ML-r2SCAN meta-GGA predicts that SiO$_2$-SrO-Sc$_2$O$_3$ glass (46 mol% SrO and 7 mol% Sc$_2$O$_3$, balance SiO$_2$) (remark: a learned potential made the glass) has an estimated gap with tail states of 4.32 eV.
ML-HSE06 hybrid DFT gives Se$_{78}$As$_{22}$ glass (remark: a learned potential made the glass) an estimated electronic gap not counting tail states of 2.16 eV.